## monoclinic BaAs2F12 (C2, No. 5)
ML-r2SCAN+rVV10 results
electron band mass: 0.95 m_0

## tetragonal Be2TeS (I-42d, No. 122)
ML-r2SCAN+rVV10 results
electron band mass: 0.39 m_0

## monoclinic PuSnRb2S4 (Pm, No. 6)
ML-r2SCAN+rVV10 results
electron band mass: 10.4 m_0

## monoclinic AgScLa2Cs2H2Cl10 (P2_1/m, No. 11)
ML-r2SCAN+rVV10 results
electron band mass: 18.2 m_0